Estimated by a model fitted to DFT

crystal & space group & case & functional & E$_{b}$ for neutral defects (isolated defects minus complex) [eV] \\
\hline
GaN & - & P-As pair (P$_{\mathrm{N}}$–As$_{\mathrm{Ga}}$) & ML-estimated HSE06 & 0.76 \\
ceria (CeO2) & Fm-3m & As on O's site next to As on O's site & estimated HSE06 & 1.64 \\